ML-hybrid DFT (HSE06) gives YbLaSe$_3$ [No. 62] a predicted band-gap energy of 0.99 eV.
ML-r²SCAN+rVV10 predicts that WPtSn$_3$Hf$_3$S$_{16}$ [No. 149] has an enthalpy of formation of -0.95 eV atom⁻¹.
ML-hybrid DFT (HSE06) gives ScCaCF [No. 14] a predicted band-gap energy of 1.68 eV.
an ML model of a dielectric-dependent hybrid with spin–orbit coupling gives LaInO3/Ba0.5Pb0.5SnO3 on SrGeO3(001) (remark: this method failed a lab check) a band offset VBM(LaInO$_3$) − VBM(Ba$_{0.5}$Pb$_{0.5}$SnO$_3$) of 0.14 eV.